formula, symmetry, theory, result
Hf6C3O2N, C2/m, ML-r²SCAN, energy of the lowest plasmon mode 18 eV
C4H9N3S6, #1, ML-r²SCAN + SOC, spin splitting of the valence band 0.9 meV